CaTeBr6 (I4mm) by ML-r2SCAN => predicted bandgap energy 2.4 eV
WNa2Br4 (Cmmm) by ML-r2SCAN+U => predicted bandgap energy 3.0 eV
SnGe11Te12Se7 (P-4) by ML-r2SCAN+rVV10 => predicted bandgap energy 0.2 eV
Rh8Sn6Cd12Ta2Sr3 (P3m1) by ML-r2SCAN => predicted bandgap energy 0.0 eV